Surrogate-model predictions

| formula | symmetry | case | theory | remark | result |
|---|---|---|---|---|---|
| zinc-blende GaAs | F-43m | nearest-neighbor pair of a Na atom occupying a Ga site and In substituting for Ga | ML-HSE06 | - | charge-neutral pair binding energy 0.06 eV |
| zinc-blende ZnSe | F-43m | single Ni interstitial and Y substituting for Zn on neighbouring sites | ML-HSE06 | - | binding energy of the pair in charge state +1 0.12 eV |
| silicon | - | 1NN complex of Pd at a site normally held by Si with the Ga-on-Si substitution | estimated HSE06 | - | pair binding energy at total charge +1 1.2 eV |
| orthorhombic Si2N2O | - | complex of an empty Si lattice site and the Zn_Si substitutional defect at nearest-neighbour separation | surrogate HSE06 | - | energy gain upon Zn_Si(-2) + v_Si(-3) → Zn_Si–v_Si(-5) -1.91 eV |
| InP | F-43m | C_i, q = -2, zinc-blende | estimated r2SCAN | - | diffusion barrier 1.28 eV |
| α-Al2O3 | R-3c | substitutional sulfur on the oxygen sublattice paired with zirconium in place of one aluminum atom | ML-HSE06 | shallow levels aren't counted | transition level below conduction band (0/-1) 1.02 eV |
| zinc-blende ZnS | - | Ga interstitial with charge +1 | surrogate HSE06 | - | kinetic barrier to long-range diffusion 0.97 eV |
| ZrSiO4 | I41/amd | Cl on O's site next to Cl on O's site | estimated HSE06 | - | binding energy of the neutral pair 1.56 eV |
| Sc2O3 | - | Lu(i)(+3), bixbyite | estimated r2SCAN | - | activation energy for migration 2.14 eV |
| wurtzite GaN | P63mc | Hf occupying one Ga site paired with As at a site normally held by N at nearest-neighbour distance | ML-estimated HSE06 | - | energy lowering upon pairing, As_N(0) + Hf_Ga(+1) → As_N–Hf_Ga(+1) -0.17 eV |
| monoclinic HfO2 | - | complex of the Mn-on-Hf substitution and substitutional Sn on the Hf site at nearest-neighbour separation | surrogate HSE06 | shallow levels aren't counted | -1/-2 charge-state transition energy above the VBM 2.82 eV |
| α-quartz SiO2 | - | Na_Si-F_i complex | ML-predicted HSE06 | - | binding energy (positive if they attract) (Na_Si(-2) + F_i(-1) → Na_Si–F_i(-3)) -0.21 eV |
| cuprite Cu2O | - | +1 state of Ag in interstitial configuration | ML-predicted r2SCAN | - | migration barrier 0.29 eV |
| 4H-SiC | - | complex of a Se_C substitution and a F atom at an interstitial site | surrogate HSE06 | - | binding energy (positive if they attract) (between neutral defects) 3.42 eV |
| crystalline InGaZnO4, with Ga and Zn ordered in rows | - | single K interstitial as a nearest neighbour of Y substituting for Zn | estimated HSE06 | - | charge-conserving binding energy for Y_Zn(+1) + K_i(+1) → Y_Zn–K_i(+2) -0.26 eV |
| bulk 2H-MoS2 | - | Re_Mo-Cl_i complex | ML-predicted HSE06 | - | binding energy associated with Re_Mo(+1) + Cl_i(+1) → Re_Mo–Cl_i(+2) -0.25 eV |
| bromellite (BeO) | - | fluorine substituting for oxygen paired with a Nb_Be substitution | ML-estimated HSE06 | - | binding energy evaluated at the valence band's top -2.13 eV |
| periclase (MgO) | - | complex of the Cu interstitial and the O monovacancy at nearest-neighbour separation | surrogate HSE06 | shallow levels aren't counted | thermodynamic +4/+3 level above the valence band 1.33 eV |
| germanium | - | first-neighbour pair formed by Ba occupying one Ge site and the Al-on-Ge substitution | ML-estimated HSE06 | - | binding energy, neutral complex from neutral partners 1.05 eV |
| Y2O3 | - | B in interstitial configuration carrying total charge +3, bixbyite | ML-HSE06 | - | long-range migration barrier 2.07 eV |
| wurtzite ZnO | - | one Cu atom in place of a host Zn atom and La at a site normally held by Zn on neighbouring sites | surrogate HSE06 | shallow levels aren't counted | position of the +1/0 level above the VBM 2.23 eV |
| quartz-type GeO2 | - | complex of Mg occupying one Ge site and substitutional Sc on the Ge site at nearest-neighbour separation | estimated HSE06 | - | binding energy of the complex formed via Mg_Ge(0) + Sc_Ge(+1) → Mg_Ge–Sc_Ge(+1) 2.35 eV |
| 2H-WS2 | P63/mmc | substitutional Sn on the W sublattice next to a Cr atom at an interstitial site | ML-predicted HSE06 | - | pair binding energy for a Fermi level at mid-gap 1.98 eV |
| β-Si3N4 | - | first-neighbour pair formed by the Sr-on-Si substitution and a single Si vacancy | ML-estimated HSE06 | shallow levels aren't counted | energy of the -2/-3 transition above the valence band top 2.85 eV |